Approximate values from a learned model for real and hypothetical materials (not calculations)

| compound | symmetry | method | predicted excess of the optical onset over the energy gap [eV] |
|---|---|---|---|
| Ag2O4SiZn | I-4 | ML-r²SCAN shifted to the HSE06 gap | 0.629 |
| La4O21PbSr2Ti6 | I4mm | ML-r²SCAN shifted to the HSE06 gap | 0.729 |
| F5SrY | P4/mmm | ML-r²SCAN shifted to the HSE06 gap | 0.426 |
| F7Rb3Th | Cm | ML-r²SCAN shifted to the HSE06 gap | 0.331 |
| B14H12N2O8 | P-1 | ML-r²SCAN+rVV10 shifted to the HSE06 gap | 0.137 |
| Br6CuI6Na3NpTl | C2 | ML-r²SCAN+rVV10 shifted to the HSE06 gap | 0.071 |
| Bi3HfNbO9 | P21 | ML-r²SCAN shifted to the HSE06 gap + spin-orbit coupling | 0.203 |
| AgFeLa2Se5 | P21/m | ML-r²SCAN+rVV10 shifted to the HSE06 gap | 0.161 |
| H2NbO7SrTa | P21 | ML-r²SCAN shifted to the HSE06 gap | 0.282 |
| BrNp2OP | P3m1 | ML-r²SCAN shifted to the HSE06 gap | 0.063 |
| B12H10O2 | P21/c | ML-r²SCAN+rVV10 shifted to the HSE06 gap | 0.104 |
| Cs2F6KTl | Fm-3m | ML-r²SCAN shifted to the HSE06 gap | 0.498 |
| Ag3As7Ga9Se7Y | P-1 | ML-r²SCAN+rVV10 shifted to the HSE06 gap | 0.193 |
| Cl6Na2Th | Fm-3m | ML-r²SCAN shifted to the HSE06 gap + spin-orbit coupling | 0.157 |
| MnO8Sr4Ti | Cmmm | ML-r²SCAN+U shifted to the HSE06 gap | 0.228 |
| Mg3SSe2 | P-3m1 | ML-r²SCAN+rVV10 shifted to the HSE06 gap | 1.049 |